Estimates, from a fitted model

# ML-estimated melting point [K]; ML-estimated shear modulus [GPa]; ML-estimated Debye temperature θ_D [kelvins]
V5SnTe4 (vanadium tin telluride) (#87): 1598 31.8 231
Pd-Ni-Hg compound Pd2NiHg: 1224 43.1 232
Nd2Zr: 1325 19.9 187
Te2TlI5: 549 7.3 106
Li-Eu-Al compound Li2EuAl3 (#191): 1078 31.8 359
Hf3Li2Se4Cl30: 488 6.3 161
In2Re2NiS11 (indium rhenium nickel sulfide): 1128 28.2 261
Mg-Rh compound MgRh2: 1647 52 323
Au-Ga-Sc-Zn compound Au2Ga3ScZn4: 1001 41.9 272
NaLuF4 (sodium lutetium fluoride): 1223 33.9 344
SmCs6Sb4Br21: 922 6.9 126
Zr2B (zirconium boride): 2115 73 416
VPrSiO6: 1620 53 485
Ag7S4: 1058 16.6 178
YSn2Cl7 (yttrium tin chloride): 597 10.2 180
NiInFeTe4 (nickel indium iron telluride): 974 17.7 176